| Formula | Method | Remark | Hole barrier from the first layer into the second [eV] |
|---|---|---|---|
| InxAl1−xN (x = 0.0625)/GaN heterostructure on a (0001) Al0.25Ga0.75N substrate | ML-HSE06+SOC | this method failed a lab check | -0.60 |